{"compound": "triclinic HfZrO4(001) [baddeleyite (001)] with a hexagonal GaN(10-10) overlayer, coincidence cell 2", "method": "ML-r²SCAN+rVV10 with HSE06 band edges", "ΔEc (GaN relative to HfZrO4) [eV]": -0.58}
{"compound": "orthorhombic BaBr2(001) with a trigonal ThCu2P2(0001) overlayer, coincidence cell 2", "method": "ML-r²SCAN+rVV10 with HSE06 band edges", "ΔEc (ThCu2P2 relative to BaBr2) [eV]": -2.43}
{"compound": "R-3c NdAlO3(11-20) on F-43m TiPtGe(100)", "method": "ML-r²SCAN+rVV10 with HSE06 band edges", "remark": "4f levels left out", "ΔEc (NdAlO3 relative to TiPtGe) [eV]": 0.55}
{"compound": "tetragonal Ca2ZnN2(001) with an orthorhombic Sb2Se3(100) overlayer", "method": "ML-r²SCAN+rVV10 with HSE06 band edges", "ΔEc (Sb2Se3 relative to Ca2ZnN2) [eV]": -1.20}